Estimates, from a fitted model

# ML-estimated hardness [GPa]; ML-estimated atomic volume Ω [Å³]; ML-estimated thermal conductivity k [W/m·K]; ML-estimated formation enthalpy [eV/atom]; ML-estimated Debye temperature [K]
Ga2(FeSi)3 is 7.8 12.8 5.9 -0.31 550
Hf1.03Cu2Ge1.97 is 3.71 15.2 13.4 -0.38 320
Ba2AsClO4 is 2.17 19.2 1.87 -2.7 280
Pt0.7Rh0.3 is 0.83 14.7 70 0.02 300
WRe5 is 7.1 14.8 31.1 0.00 370
Sm2SbNbO7 is 6.1 13.9 0.97 -3.1 380
V0.8Zr0.2 (P63/mmc) is 4.62 15.8 13.2 -0.06 280
PrSi6 (Pm-3m) is 7.4 19.2 16.9 -0.17 430
InSb2Ir is 3.84 23 11.9 -0.33 230
TiGe is 8.4 16.1 7.8 -0.68 470
Ni5SnS (P4/mmm) is 3.54 12.8 20.9 -0.29 330
Ta0.89V0.11C is 34.8 10.9 27.2 -0.70 600
Co0.96Zn0.015Ni0.029Sb0.7P0.3S0.996 is 10.0 16.1 5.5 -0.47 440
Ca0.2N0.927Si0.8 is 18.2 11.9 11.4 -1.3 750
Pt0.8Rh0.2 is 0.80 14.8 54 0.03 260